Surrogate-model predictions

a film of Os(0001) on ZrC(110) (rock salt structure) was studied in estimated r2SCAN+rVV10 (remark: this method has passed no lab check, and failed one on pairs that react), where its work of interfacial separation per unit area equals 4.8 J/m^2. Within estimated r2SCAN+rVV10, Cmcm Nb2B3(010) on P-4m2 InGaP2(100) [zincblende (110)] (remark: this method failed a lab check: work of separation) is found to have an interface separation energy of 2.73 J/m^2. Within estimated r2SCAN+rVV10, Ta(100) (Im-3m) grown on Sr<sub>2</sub>Ge(010) (Pnma) (remark: this method failed a lab check: work of separation) is found to have an interface separation energy of 2.01 J/m^2. Within estimated r2SCAN+rVV10, R-3c NdAlO3(01-12) on P21/m HfS3(001) is found to have an interface separation energy of 0.69 J/m^2. PrCd(100) (Pm-3m) grown on LaRu<sub>2</sub>(111) (Fd-3m) was studied in estimated r2SCAN+rVV10, where its interface separation energy equals 2.79 J/m^2. F-43m GaAs(100) on P4/nmm BaHfN2(001) was studied in estimated r2SCAN+rVV10, where its interface separation energy equals 1.3 J/m^2. I4/mcm CuAl2(211) on I-42d CuBS2(101) was studied in estimated r2SCAN+rVV10 (remark: this method failed a lab check: work of separation), where its interface separation energy equals 1.76 J/m^2. Within estimated r2SCAN+rVV10, TiSi<sub>2</sub>(010) (Fddd) grown on TiIr<sub>3</sub>(111) (Pm-3m) is found to have an interface separation energy of 4.57 J/m^2. Within estimated r2SCAN+rVV10, ScPt<sub>3</sub>(100) (Pm-3m) grown on CuAl(001) (C2/m) is found to have an interface separation energy of 5.05 J/m^2. R-3m SrUO4(01-12) on I-42d CuPN2(110) was studied in estimated r2SCAN+rVV10, where its interface separation energy equals 1.63 J/m^2. Within estimated r2SCAN+rVV10, a film of Ti(0001) on SnO<sub>2</sub>(100) (rutile structure) (remark: this method failed a lab check: a work of adhesion's change between two substrates) is found to have a work of interfacial separation per unit area of 6.44 J/m^2. NiSi(001) (Pnma) grown on CsCuO(100) (Cmcm) was studied in estimated r2SCAN+rVV10 (remark: this method failed a lab check: work of separation), where its interface separation energy equals 1.48 J/m^2. Within estimated r2SCAN+rVV10, a film of Nb(110) on SnO2-terminated BaSnO<sub>3</sub>(001) (cubic perovskite structure) (remark: this method failed a lab check: a work of adhesion's change between two substrates) is found to have a work of interfacial separation per unit area of 3.46 J/m^2. Within estimated r2SCAN+rVV10, P6/mmm LaCu2(0001) on I4/mmm Bi2O2Te(101) (remark: this method failed a lab check: work of separation) is found to have an interface separation energy of 1.92 J/m^2. Within estimated r2SCAN+rVV10, ScAl<sub>3</sub>(110) (Pm-3m) grown on Tc(0001) (P6<sub>3</sub>/mmc) is found to have an interface separation energy of 3.68 J/m^2. Pm-3m LaSn3(110) on Fd-3m YPt2(110) was studied in estimated r2SCAN+rVV10, where its interface separation energy equals 2.5 J/m^2. MgAl<sub>2</sub>C<sub>2</sub>(10-11) (P-3m1) grown on RbCl(100) (Fm-3m) was studied in estimated r2SCAN+rVV10, where its interface separation energy equals 0.34 J/m^2. Within estimated r2SCAN+rVV10, LaRh(010) (Cmcm) grown on InP(110) (F-43m) (remark: this method failed a lab check: work of separation) is found to have an interface separation energy of 1.42 J/m^2. Within estimated r2SCAN+rVV10, In(101) on KBr(110) (rock salt structure) (remark: this method failed a lab check: a work of adhesion's change between two substrates) is found to have a work of interfacial separation per unit area of 0.28 J/m^2. Ti<sub>6</sub>O(10-10) (P-31c) grown on RbBr(100) (Fm-3m) was studied in estimated r2SCAN+rVV10 (remark: this method failed a lab check: work of separation), where its interface separation energy equals 0.66 J/m^2. Within estimated r2SCAN+rVV10, InN(0001)A (P6<sub>3</sub>mc) grown on K<sub>2</sub>PdCl<sub>6</sub>(111) (Fm-3m) is found to have an interface separation energy of 1.2 J/m^2. MnIr(112) (P4/mmm) grown on W<sub>2</sub>B(001) (I4/mcm) was studied in estimated r2SCAN+rVV10, where its interface separation energy equals 5.14 J/m^2. Sb(0001) (R-3m) grown on TiSi<sub>2</sub>(001) (Fddd) was studied in estimated r2SCAN+rVV10, where its interface separation energy equals 1 J/m^2. a film of Pt(001) on C(110) (diamond structure) was studied in estimated r2SCAN+rVV10 (remark: this method failed its lab check), where its work of interfacial separation per unit area equals 4.36 J/m^2. Within estimated r2SCAN+rVV10, WC(10-10) (P-6m2) grown on MgB<sub>4</sub>(001) (Pnma) (remark: this method failed a lab check: work of separation) is found to have an interface separation energy of 3.46 J/m^2. Within estimated r2SCAN+rVV10, a film of Pb(111) on CaF<sub>2</sub>(111) (fluorite structure) (remark: this method failed a lab check: a work of adhesion's change between two substrates) is found to have a work of interfacial separation per unit area of 0.27 J/m^2. Within estimated r2SCAN+rVV10, P63/mmc Cd(0001) on Pm-3m YZn(110) is found to have an interface separation energy of 1.77 J/m^2. Within estimated r2SCAN+rVV10, Imm2 SrSi6N8(010) on P4/mbm KAlF4(001) is found to have an interface separation energy of 0.19 J/m^2. a film of SiO2 (100) (P43212) on rhombohedral RbLaS2 (0001) was studied in estimated r2SCAN+rVV10, where its interface separation energy equals 0.51 J/m^2. Within estimated r2SCAN+rVV10, I-42d AgGaSe2(103) on P63/m Ba4Ta2O9(0001) is found to have an interface separation energy of 0.72 J/m^2. Within estimated r2SCAN+rVV10, TmAu(100) (Pm-3m) grown on ScAlO<sub>3</sub>(100) (Pnma) (remark: this method failed a lab check: work of separation) is found to have an interface separation energy of 2.01 J/m^2. Within estimated r2SCAN+rVV10, a film of Au(001) on NbC(001) (rock salt structure) (remark: this method has passed no lab check, and failed one on pairs that react) is found to have a work of interfacial separation per unit area of 2.04 J/m^2.